Estimates for ideal, clean interfaces

compound & method & remark & work of separation [J/m²] \\
\hline
Fd-3m LiZn(110) on Fm-3m PbSe(100) & ML-estimated r2SCAN+rVV10 & this method failed a lab check: work of separation & 1.1 \\